# Learned estimates of DFT results for possibly hypothetical materials (not simulated directly)

Crystal; Space group; Functional; Predicted band-gap energy [eV]
Cs3V4O13B; No. 143; ML-HSEsol; 3.96